Output of a DFT surrogate for real and hypothetical materials.

formula & symmetry & theory & conduction-band spin splitting [meV] \\
\hline
Sr2LuAgS4 & P2/m & ML-r2SCAN with spin–orbit coupling & 0.0 \\
trigonal Ra$_3$SrNb$_2$O$_9$ & P$\bar{3}$m1, no. 164 & ML-r2SCAN with spin–orbit coupling & 0.0 \\